Machine-learning estimates for real and hypothetical materials:

We ran ML-r2SCAN on the Zr-Co-Pt compound Zr6CoPt2 (space group P-62m, no. 189) and found that its E_f is -0.6 eV per atom.

We ran ML-r2SCAN+rVV10 on GaS (space group R-3m) (at 300 K) and found that its isotopically pure κ_ph is 24 W/(m·K).

When F on Se's site in Ta2Pd3Se8 (space group Pbam) is calculated with ML-HSE06 (remark: further charges may be stable), the (1+/0) CTL above the VBM is 0.7 eV.

We ran ML-r2SCAN on YAgSe2O8 (space group I-4, no. 82) and found that its hole effective mass is 6 m_e.

We ran ML-r2SCAN+rVV10 with HSE06 band edges on cubic barium selenide (100) deposited on orthorhombic Gd3NbO7(010) (remark: 4f levels left out) and found that its valence band offset (film relative to the substrate) is 1.2 eV.

We ran ML-r2SCAN+rVV10 on non-crystalline Hf0.77Sr0.23O0.708N0.708 (remark: a learned potential made the glass) and found that its modulus of elasticity in tension is 121 GPa.

When Lu2ONF (space group P3m1) is calculated with ML-r2SCAN, the hole effective mass is 2.2 m_e.

We ran ML-r2SCAN on Cu5(BO3)3F (space group I4_1/a, no. 88) and found that its electronic contribution to the dielectric constant is 4.0.

We ran ML-r2SCAN on SbSc5Se4 (space group I4/m, no. 87) and found that its intraband plasma frequency is 4.6 eV.

We ran ML-r2SCAN+rVV10 on a (110)-oriented surface of Sc-Ag-Al compound Sc6Ag7Al16 (space group Fm-3m, no. 225) and found that its surface formation energy is 1.5 J/m².

When V3Ta on amorphous HfSiO4 is calculated with ML-r2SCAN (remark: a learned potential made the glass; this method failed a lab check), the effective work function of the metal on the dielectric is 4.1 eV.

When amorphous SiO2/HfO2 with an oxide layer of 50% Be and 50% Mg is calculated with ML-r2SCAN (remark: a learned potential made the glass; this method failed a lab check; the HfO2 is largely crystalline), the V_t shift is -0.15 V.